Learned estimates of DFT results for real and hypothetical materials:

1. La3Mg gate on zirconia: ML-r²SCAN (remark: a learned potential made the glass) unrelaxed work of separation 3.57 J/m²
2. Cr3Pt on amorphous ZrO2: ML-r²SCAN (remark: a learned potential made the glass) unrelaxed work of separation 2.87 J/m²
3. crystalline Sc3Zr on amorphous HfO2: ML-r²SCAN (remark: a learned potential made the glass) unrelaxed work of separation 4.42 J/m²
4. crystalline NiLaN2 gate on hafnium oxide: ML-r²SCAN (remark: a learned potential made the glass) unrelaxed work of separation 2.19 J/m²
5. Hf3Be gate on silica: ML-r²SCAN (remark: a learned potential made the glass) unrelaxed work of separation 3.25 J/m²
6. crystalline Hf3MoC4 on amorphous SiO2: ML-r²SCAN (remark: a learned potential made the glass) unrelaxed work of separation 1.07 J/m²
7. Re3Pb on amorphous ZrO2 with 7 O/nm² between them: ML-r²SCAN (remark: a learned potential made the glass) unrelaxed work of separation 1.78 J/m²
8. crystalline Mo3ScC4 gate on alumina: ML-r²SCAN (remark: a learned potential made the glass) unrelaxed work of separation 1.71 J/m²
9. crystalline CaMoN2 on amorphous ZrO2 with 2 O/nm² between them: ML-r²SCAN (remark: a learned potential made the glass) unrelaxed work of separation 3.60 J/m²
10. crystalline Ti3Nb gate on hafnium silicate: ML-r²SCAN (remark: a learned potential made the glass) unrelaxed work of separation 3.41 J/m²
11. NbSi gate on hafnium oxide: ML-r²SCAN (remark: a learned potential made the glass) unrelaxed work of separation 1.71 J/m²
12. crystalline W3Ni gate on alumina, with 2 interfacial O atoms per nm²: ML-r²SCAN (remark: a learned potential made the glass) unrelaxed work of separation 2.25 J/m²
13. Mo3Ru gate on alumina, with 4.5 interfacial O atoms per nm²: ML-r²SCAN (remark: a learned potential made the glass) unrelaxed work of separation 2.23 J/m²
14. Zr3Co gate on hafnium oxide: ML-r²SCAN (remark: a learned potential made the glass) unrelaxed work of separation 3.51 J/m²
15. crystalline titanium nitride gate on alumina, with 4.5 interfacial O atoms per nm²: ML-r²SCAN (remark: a learned potential made the glass) unrelaxed work of separation 4.01 J/m²
16. BiNi gate on zirconia: ML-r²SCAN (remark: a learned potential made the glass) unrelaxed work of separation 0.08 J/m²
17. OsRe on amorphous HfSiO4 with 4.5 O/nm² between them: ML-r²SCAN (remark: a learned potential made the glass) unrelaxed work of separation 1.15 J/m²
18. largely disordered beryllium gate on zirconia, with 7 interfacial O atoms per nm²: ML-r²SCAN (remark: a learned potential made the glass) unrelaxed work of separation 3.40 J/m²
19. MgSc gate on hafnium oxide: ML-r²SCAN (remark: a learned potential made the glass) unrelaxed work of separation 2.83 J/m²
20. Ru3Zr gate on hafnium oxide, with 7 interfacial O atoms per nm²: ML-r²SCAN (remark: a learned potential made the glass) unrelaxed work of separation 3.46 J/m²
21. Tc3Ti gate on zirconia: ML-r²SCAN (remark: a learned potential made the glass) unrelaxed work of separation 3.21 J/m²
22. Co3Tl gate on zirconia: ML-r²SCAN (remark: a learned potential made the glass) unrelaxed work of separation 0.36 J/m²
23. largely disordered TcZr gate on zirconia, with 4.5 interfacial O atoms per nm²: ML-r²SCAN (remark: a learned potential made the glass) unrelaxed work of separation 4.06 J/m²
24. Rh3W on amorphous Al2O3: ML-r²SCAN (remark: a learned potential made the glass) unrelaxed work of separation 1.46 J/m²